Rough figures, taken from calculations and perturbed at random

Within approximate HSE06, a nearest-neighbor pair of Mg in place of one Hf atom and Mg at a Hf site in HfZrO4 (Pc) (an ordered alloy) (remark: the host may rearrange around Mg_Hf–Mg_Hf(0); the host may rearrange around Mg_Hf(0)) is found to have an association energy for Mg_Hf(0) + Mg_Hf(0) → Mg_Hf–Mg_Hf(0) of 2.2 eV. Within approximate HSE06, the C_i-N_i pair in 4H-SiC (P63mc) (remark: N_i can rearrange into a lower defect) is found to have a complex binding energy with E_F at mid-gap of 4.92 eV. C on O's site next to N on O's site in α-Al2O3 was studied in approximate HSE06, where its binding energy when E_F lies at mid-gap equals 0.42 eV. Within approximate HSE06, the C_Si-V_N pair in β-Si3N4 (remark: C_Si–v_N can rearrange into a lower defect) is found to have a binding energy of the neutral pair of 2.57 eV. The O_P-V_P complex in zinc-blende InP (F-43m) was studied in approximate HSE06 (remark: the host may rearrange around O_P–v_P(0)), where its binding energy (positive if they attract) (O_P(+1) + v_P(-1) → O_P–v_P(0)) equals 0.93 eV. Ag on Zn's site next to interstitial H in sphalerite (ZnS) was studied in approximate HSE06, where its neutral complex dissociation energy equals 3.35 eV. Carbon on the oxygen site paired with carbon on the oxygen site in ferroelectric orthorhombic HfO2 was studied in approximate HSE06 (remark: the host may rearrange around C_O–C_O(+8); C_O–C_O(+8) may not be converged; the host may rearrange around C_O(+4); a level of C_O–C_O may be missing), where its fixed-charge binding energy for C_O(+4) + C_O(+4) → C_O–C_O(+8) equals -1.76 eV.